Surrogate-model predictions

ML-HSE06 gives a nearest-neighbor pair of substitutional yttrium on the gallium sublattice and calcium replacing a gallium atom in alpha-GaN (remark: shallow levels aren't counted) a +1/0 level below the conduction band minimum of 3.09 eV.

ML-predicted HSE06 gives a nearest-neighbor pair of a Co interstitial and C in place of one O atom in monoclinic ZrO2 (remark: shallow levels aren't counted) a distance of the 0/-1 level below the conduction band of 1.91 eV.

ML-estimated HSE06 gives Si substituting for O with a single O interstitial as its nearest neighbour in polar orthorhombic HfO2 (remark: shallow levels aren't counted) a +4/+2 transition level relative to the CBM (downward) of 3.4 eV.

ML-HSE06 gives In on C's site next to S on C's site in 4H-SiC (space group P63mc) (remark: shallow levels aren't counted) a transition level below conduction band (+2/+1) of 2.29 eV.